Within ML-r2SCAN with HSE06 band edges, a TaIr3 contact on CdSe(0001) (remark: this method failed a lab check) is found to have an n-type Schottky barrier height of -0.3 eV.
a ScRh3 contact on ZnO(000-1) was studied in ML-r2SCAN with HSE06 band edges (remark: this method failed a lab check), where its n-type Schottky barrier height equals -0.2 eV.
Within ML-r2SCAN with HSE06 band edges, a Rh3Se8 contact on AlAs(001) (remark: this method failed a lab check) is found to have an n-type Schottky barrier height of 1.0 eV.
Within ML-r2SCAN with HSE06 band edges, Rh2Sb on BeTe(001) (remark: this method failed a lab check) is found to have an n-type Schottky barrier height of 2.1 eV.
Within ML-r2SCAN with HSE06 band edges, ScPd on InGaAs2(001) (remark: this method failed a lab check) is found to have an n-type Schottky barrier height of -0.3 eV.
Within ML-r2SCAN with HSE06 band edges, a Ni2Ge contact on Si(111), with B segregation (remark: this method failed a lab check) is found to have an n-type Schottky barrier height of 0.6 eV.
Within ML-r2SCAN with HSE06 band edges, a Nb2AlC contact on F-terminated diamond(111) (remark: this method failed a lab check) is found to have an n-type Schottky barrier height of 0.8 eV.
Within ML-r2SCAN with HSE06 band edges, a HfNi2Si2 contact on Si(110) (remark: this method failed a lab check) is found to have an n-type Schottky barrier height of 0.5 eV.
Within ML-r2SCAN with HSE06 band edges, Ni3Sn4 on GaP(001) (remark: this method failed a lab check) is found to have an n-type Schottky barrier height of 1.3 eV.
a Ru contact on AlGaN2(000-1) was studied in ML-r2SCAN with HSE06 band edges (remark: this method failed a lab check), where its n-type Schottky barrier height equals 2.1 eV.
an IrGa contact on AlN(0001) was studied in ML-r2SCAN with HSE06 band edges (remark: this method failed a lab check), where its n-type Schottky barrier height equals 2.8 eV.
CaSn3 on c-BN(001) was studied in ML-r2SCAN with HSE06 band edges (remark: this method failed a lab check), where its n-type Schottky barrier height equals 3.5 eV.
VIr on AlGaN2(000-1) was studied in ML-r2SCAN with HSE06 band edges (remark: this method failed a lab check), where its n-type Schottky barrier height equals 1.5 eV.
Within ML-r2SCAN with HSE06 band edges, a HfRh contact on InAs(100) (remark: this method failed a lab check) is found to have an n-type Schottky barrier height of -0.5 eV.
Within ML-r2SCAN with HSE06 band edges, an Au2Pb contact on β-Ga2O3(100) (remark: this method failed a lab check) is found to have an n-type Schottky barrier height of 0.4 eV.
Within ML-r2SCAN with HSE06 band edges, a HfGa3 contact on AlN(000-1) (remark: this method failed a lab check) is found to have an n-type Schottky barrier height of 2.3 eV.
Within ML-r2SCAN with HSE06 band edges, a Ta2Se contact on GaN(10-10) (remark: this method failed a lab check) is found to have an n-type Schottky barrier height of 0.8 eV.
an YIn contact on Si(111), with Zr segregation was studied in ML-r2SCAN with HSE06 band edges (remark: this method failed a lab check), where its n-type Schottky barrier height equals 0.3 eV.
Within ML-r2SCAN with HSE06 band edges, a PdBi2 contact on Si(100) (remark: this method failed a lab check) is found to have an n-type Schottky barrier height of 0.6 eV.
Within ML-r2SCAN with HSE06 band edges, an IrGa contact on GaAs(100) (remark: this method failed a lab check) is found to have an n-type Schottky barrier height of 0.6 eV.
Within ML-r2SCAN with HSE06 band edges, Lu3Si5 on AlGaN2(10-10) (remark: this method failed a lab check) is found to have an n-type Schottky barrier height of 1.5 eV.
Within ML-r2SCAN with HSE06 band edges, a Cr3Ga contact on Si(111), with Zr segregation (remark: this method failed a lab check) is found to have an n-type Schottky barrier height of 0.3 eV.
a ZrW2 contact on Ge(111) was studied in ML-r2SCAN with HSE06 band edges (remark: this method failed a lab check), where its n-type Schottky barrier height equals 0.5 eV.
a Zr3Ir contact on InAs(100) was studied in ML-r2SCAN with HSE06 band edges (remark: this method failed a lab check), where its n-type Schottky barrier height equals -0.5 eV.